compound, symmetry, method, result
Y2Ga, R-3m, ML-r2SCAN+rVV10, mean linear CTE at room temperature 10.9 ×10⁻⁶ K⁻¹
orthorhombic Y5N4, #25, ML-r2SCAN, mean linear CTE at room temperature 7.5 ×10⁻⁶ K⁻¹
orthorhombic Ca2SiO4, #62, "ML-r2SCAN, quasi-harmonic to first order", direction-averaged linear expansion coefficient αL(300 K) computed with the r2SCAN functional 7.9 ×10⁻⁶ K⁻¹
Zn6Ga, R-3m, "ML-r2SCAN, quasi-harmonic to first order", direction-averaged linear expansion coefficient αL(300 K) computed with the r2SCAN functional 24.7 ×10⁻⁶ K⁻¹
trigonal TiAl4C4, #164, "ML-r2SCAN, quasi-harmonic to first order", direction-averaged linear expansion coefficient αL(300 K) computed with the r2SCAN functional 6.5 ×10⁻⁶ K⁻¹
RbKPdAs, Ama2, "ML-r2SCAN, quasi-harmonic to first order", direction-averaged linear expansion coefficient αL(300 K) computed with the r2SCAN functional 26.7 ×10⁻⁶ K⁻¹
hexagonal ZrTaB4, #191, "ML-r2SCAN, quasi-harmonic to first order", direction-averaged linear expansion coefficient αL(300 K) computed with the r2SCAN functional 5.7 ×10⁻⁶ K⁻¹
hexagonal Ti2SnC, #194, ML-r2SCAN, mean linear CTE at room temperature 8.1 ×10⁻⁶ K⁻¹
orthorhombic Co2ZrGe, #62, "ML-r2SCAN, quasi-harmonic to first order", direction-averaged linear expansion coefficient αL(300 K) computed with the r2SCAN functional 10.5 ×10⁻⁶ K⁻¹
orthorhombic In2MoPt3O9, #71, "ML-r2SCAN, quasi-harmonic to first order", direction-averaged linear expansion coefficient αL(300 K) computed with the r2SCAN functional 5.2 ×10⁻⁶ K⁻¹
tetragonal KTlYInSe4, #140, "ML-r2SCAN, quasi-harmonic to first order", direction-averaged linear expansion coefficient αL(300 K) computed with the r2SCAN functional 23.1 ×10⁻⁶ K⁻¹
orthorhombic YCoCl2, #38, "ML-r2SCAN, quasi-harmonic to first order", direction-averaged linear expansion coefficient αL(300 K) computed with the r2SCAN functional 19.8 ×10⁻⁶ K⁻¹
tetragonal ScTa4C4, #87, ML-r2SCAN, mean linear CTE at room temperature 5.0 ×10⁻⁶ K⁻¹
cubic TiAl3, #221, ML-r2SCAN, mean linear CTE at room temperature 11.5 ×10⁻⁶ K⁻¹
orthorhombic HfZn3, #59, "ML-r2SCAN, quasi-harmonic to first order", direction-averaged linear expansion coefficient αL(300 K) computed with the r2SCAN functional 14.5 ×10⁻⁶ K⁻¹
triclinic Zr24AsO47, #1, ML-r2SCAN, mean linear CTE at room temperature 7.5 ×10⁻⁶ K⁻¹